Surrogate-model predictions

formula; method; remark; ideal work of separation [J m-2]
hexagonal Si3N4(10-10) with a CsPbCl3(110) overlayer; estimated r²SCAN+rVV10; -; 1.03
InP(100) with a Nb3Au(100) overlayer; estimated r²SCAN+rVV10; this method failed a lab check: work of separation; 3.32
RbLaS2(10-14) with an InSb(110) overlayer; estimated r²SCAN+rVV10; -; 0.39
AgGaS2(101) with a CsCl(100) overlayer; estimated r²SCAN+rVV10; -; 0.65
Pm-3n Nb3Sn(111) on P4/nmm CaHCl(001); estimated r²SCAN+rVV10; this method failed a lab check: work of separation; 0.57
HfGeO4(001) with a LaP(100) overlayer; estimated r²SCAN+rVV10; -; 0.86
K(100) with an Os(10-11) overlayer; estimated r²SCAN+rVV10; -; 1.38
P63/mmc Os(10-10) on Fm-3m Li2S(110); estimated r²SCAN+rVV10; this method failed a lab check: work of separation; 1.4